Output of a DFT surrogate:

Compound; Functional; Remark; Result
junction between InAs1−xPx (x = 0.4375) and InxGa1−xSb (x = 0.0625), pseudomorphic on In0.625Al0.375As(001); ML-HSE06+SOC; this method failed a lab check; hole barrier from InAs0.5625P0.4375 into In0.0625Ga0.9375Sb -0.93 eV
junction between HgxZn1−xS (x = 0.5) and MgS, pseudomorphic on ZnS(001); ML-HSE06+SOC; this method failed a lab check; hole barrier from Hg0.5Zn0.5S into MgS 1.30 eV
In0.9375Al0.0625As0.875Sb0.125/In0.3125Al0.375Ga0.3125As0.3125Sb0.6875 on AlAs0.5625Sb0.4375(001); ML-HSE06+SOC; this method failed a lab check; hole barrier from In0.9375Al0.0625As0.875Sb0.125 into In0.3125Al0.375Ga0.3125As0.3125Sb0.6875 -0.28 eV
junction between GaP1−xSbx (x = 0.9375) and AlAs1−xSbx (x = 0.9375), pseudomorphic on AlAs0.55Sb0.45(001); ML-HSE06+SOC; this method failed a lab check; hole barrier from GaP0.0625Sb0.9375 into AlAs0.0625Sb0.9375 0.44 eV
Si/Si0.15625Ge0.84375 on Ge(110); ML-HSE06+SOC; this method failed a lab check; hole barrier from Si into Si0.15625Ge0.84375 -0.47 eV
junction between In0.3125Al0.5625Ga0.125N and AlxGa1−xN (x = 0.5), pseudomorphic on GaN(10−10); ML-HSE06+SOC; this method failed a lab check; hole barrier from In0.3125Al0.5625Ga0.125N into Al0.5Ga0.5N 0.26 eV
junction between GaAs and In0.625Al0.375As0.625P0.375, pseudomorphic on InP(110); ML-HSE06+SOC; this method failed a lab check; hole barrier from GaAs into In0.625Al0.375As0.625P0.375 0.46 eV
In0.25Ga0.75As0.625P0.375/Al0.5Ga0.5As on GaP(001); ML-HSE06+SOC; this method failed a lab check; hole barrier from In0.25Ga0.75As0.625P0.375 into Al0.5Ga0.5As 0.18 eV
junction between Zn0.1875Mg0.8125S0.5625Se0.4375 and ZnSe, pseudomorphic on ZnSe(001); ML-HSE06+SOC; this method failed a lab check; hole barrier from Zn0.1875Mg0.8125S0.5625Se0.4375 into ZnSe -0.97 eV
junction between AlAs1−xPx (x = 0.125) and Si1−xGex (x = 0.1875), pseudomorphic on Si0.75Ge0.25(001); ML-HSE06+SOC; this method failed a lab check; hole barrier from AlAs0.875P0.125 into Si0.8125Ge0.1875 -0.37 eV
junction between In0.25Ga0.75As0.75P0.25 and InxAl1−xAs (x = 0.1875), pseudomorphic on GaSb(001); ML-HSE06+SOC; this method failed a lab check; hole barrier from In0.25Ga0.75As0.75P0.25 into In0.1875Al0.8125As 0.37 eV
junction between AlAs and In0.1875Al0.8125As0.625Sb0.375, pseudomorphic on AlAs(110); ML-HSE06+SOC; this method failed a lab check; hole barrier from AlAs into In0.1875Al0.8125As0.625Sb0.375 -0.89 eV